However they are worded, all statements below give machine-learned estimates of the named method's results, not calculations or measurements. Some random noise has been added.

ML-predicted r2SCAN puts the work of adhesion (energy per area to part the interface into relaxed surfaces, leaving the impurity where the energy is lower) for Ag(111)/Sr-ended SrHfO3(010) (orthorhombic perovskite structure) with 2.5e14 Cl atoms per square centimetre between film and substrate (remark: not checked against measurements) at 0.34 J/m².
Q: What is the ML-predicted r2SCAN+rVV10 work of separation for the Au(111)/α-MoB-type MoB(112) boundary decorated with B impurities at 3.5e14 cm⁻² (remark: this method has passed no lab check, and failed one on pairs that react)? A: about 2.5 J/m2.
With the ML-predicted r2SCAN functional, the dopant segregation energy (positive if the dopant prefers the semiconductor interior to every interface site) for Te occupying one Si site at the interface that SiGe(001) forms with Os (hcp) (remark: an idealized interface) works out to -1.7 eV.
Evaluating the relaxed work of separation (cost per unit area of detaching the film, with the impurity on the more favourable face) for an interface holding 7.0 atoms/nm² of Mg between Mg(0001) and B-ended MgB2(0001) (aluminium diboride structure) (remark: this method has passed no lab check, and failed one on pairs that react) with ML-predicted r2SCAN+rVV10 gives 2.0 J/m².
For a defect pair in Ge with one Ag atom in an interstitial position next to a single Au atom replacing Ge, ML-predicted HSE06 gives the pair stabilization energy (energy saved by combining two neutral defects into a neutral complex) as 1.6 eV.
ML-predicted HSE06 | a pair of adjacent defects in Cu2O comprising the S interstitial and one Li atom in an interstitial position (remark: all defects neutral) | pairwise binding energy | 2.4 eV
The value we adopt for the ML-predicted HSE06 binding energy (neutral pair relative to its separate neutral parts, positive if bound) of an extra N atom between lattice sites and an interstitial S atom on neighbouring sites in AlAs is about 1.1 eV.
The predicted binding energy (drop in energy from two distant neutral defects to one neutral pair) for the nearest-neighbour pair of an interstitial Ru atom and one As atom in place of a host S atom in bulk 2H-MoS2, using ML-predicted HSE06, is about 1.0 eV.
The ML-predicted HSE06 data give the association energy (energy released on pairing, with all species neutral) for rhombohedral LaAlO3 containing an extra Cu atom between lattice sites and P at a site normally held by O as nearest neighbours as about 3.84 eV.
Checked the ML-predicted r2SCAN work of separation (relaxed, with the impurity staying on whichever surface gives the lower energy) for Rh(111) bonded to α-cristobalite-type SiO2(111) with B at an areal density of 11.4 nm^-2 in between (remark: not checked against measurements) and got 1.2 J/m2.
System: the 1NN complex of the Cr_i defect with interstitial W in litharge-type SnO; functional: ML-predicted HSE06; neutral-pair binding energy: -0.2 eV.
For a system consisting of F at an interstitial site as a nearest neighbour of Ga substituting for Mo in bulk 2H-MoS2, the ML-predicted HSE06 pair stabilization energy (energy saved by combining two neutral defects into a neutral complex) is about 1.2 eV.
